{"compound": "Ba1 Cs2 Pb2 Se4", "space_group": "C2/m", "system": "Se vacancy (VSe)", "method": "ML-HSE06 hybrid DFT", "remark": "further charges may be stable", "acceptor ionization energy (0/-1) [eV]": 1.7}
{"compound": "Tl(0001) on Ca-ended CaSnO3(010) (orthorhombic perovskite structure)", "method": "ML-r2SCAN+rVV10 with HSE06 band edges", "barrier height Φ_Bn [eV]": 0.7}
{"compound": "TiAlN2(001) [P4/mmm] [rock salt (100)] grown on bismuth selenide (0001) [R-3m]", "method": "ML-r2SCAN+rVV10", "remark": "this method failed a lab check", "interface separation energy [J/m^2]": 1.2}
{"compound": "Cu3 Pt3 Zn8 Zr4", "space_group": "R-3m", "method": "ML-r2SCAN meta-GGA", "elastic shear modulus [GPa]": 59}